{"compound": "BaSeF", "space_group": "C2/m", "system": "(110) facet, from the bulk band edges", "method": "ML-r2SCAN+rVV10", "ionization potential (IP) [eV]": 4.08}
{"compound": "InP2O5", "space_group": "Cmcm", "system": "(100) surface", "method": "ML-DFT-r2SCAN", "work function [eV]": 4.56}
{"compound": "LaAgCl4", "space_group": "P3", "system": "(01-12) facet", "method": "ML-r2SCAN+rVV10", "surface formation energy [J/m²]": 0.37}
{"compound": "Sr2MnOS3", "space_group": "P2", "method": "ML-DFT-r2SCAN", "bulk modulus B [GPa]": 50.8}
{"compound": "a-SiO2/(Na,Sr)Ox/a-HfO2 (Na:Sr = 75:25 in the interlayer)", "method": "ML-DFT-r2SCAN", "remark": "a learned potential made the glass; this method failed a lab check; the HfO2 is largely crystalline", "ΔVT [V]": -1.528}
{"compound": "In0.25Al0.75As0.4375P0.5625/InGaP (In content 25%) heterojunction, pseudomorphic on GaAs0.5625P0.4375(110)", "method": "ML-HSE06 + spin-orbit coupling", "remark": "this method failed a lab check", "barrier height for holes going from the first layer to the second layer [eV]": -0.06}
{"compound": "P4/mbm Nb3B2(110)/Pnma germanium monosulfide (001)", "method": "ML-r2SCAN+rVV10", "remark": "this method failed a lab check", "interfacial work of separation [J/m²]": 2.90}
{"compound": "Ru(C) alloy at 700 K", "method": "ML-DFT-r2SCAN", "GB segregation free energy [eV]": -1.06}